Neural-network predictions (not calculations).

ML-DFT-HSE06 run on RbReCl₄ (Cmcm), Clᵢ (remark: further charges may be stable) finished: transition level ε(+/0) measured from the VBM = 0.70 eV
ML-DFT-HSE06 run on K₃In₂As₃ (Cmce), V_As (remark: further charges may be stable) finished: transition level ε(+/0) measured from the VBM = 0.96 eV
ML-r2SCAN with HSE06 band edges run on Ga₂AlN₃ (Imm2), Mn_Ga (remark: further charges may be stable) finished: transition level ε(+/0) measured from the VBM = 1.45 eV
ML-r2SCAN+rVV10 with HSE06 band edges run on MgSe (P4̄3m), Gd_Mg (remark: further charges may be stable; 4f levels left out) finished: transition level ε(+/0) measured from the VBM = 3.33 eV
ML-r2SCAN with HSE06 band edges run on MgZn3Se4 (P-43m), Si on Mg's site (remark: further charges may be stable) finished: transition level ε(+/0) measured from the VBM = 1.95 eV
ML-DFT-HSE06 run on MgMnHfS4 (Imma), S on Mn's site (remark: further charges may be stable) finished: transition level ε(+/0) measured from the VBM = 0.44 eV
ML-DFT-HSE06 run on CaGaB₃O₇ (Cmme), Ca_B (remark: further charges may be stable) finished: transition level ε(+/0) measured from the VBM = 0.70 eV
ML-DFT-HSE06 run on ordered Mg₀.₅Cd₀.₅Se₀.₃₇₅S₀.₆₂₅ (P4̄m2), Scᵢ (remark: further charges may be stable) finished: transition level ε(+/0) measured from the VBM = 2.65 eV